formula  space group  system  theory  work function Φ [eV]
monoclinic Ni2Be(100) slab  No. 12  -  ML-DFT-r2SCAN  4.81
Ra2P  I-42d  (213) surface  ML-r2SCAN+D4  2.19
ZrCrMo  Imma  (013) surface  ML-DFT-PBEsol  3.89
HfSb2  Pnma  (102) surface  ML-DFT-r2SCAN  4.46
orthorhombic La5In2Si2(110) slab  No. 64  -  ML-DFT-r2SCAN  2.98
tetragonal Mg2Ir(301) slab  No. 140  -  ML-DFT-r2SCAN  3.75
monoclinic Mn2Al9(11-2) slab  No. 12  -  ML-DFT-r2SCAN  4.19
Sc5Bi4  R-3m  (10-14) surface  ML-r2SCAN+rVV10  3.70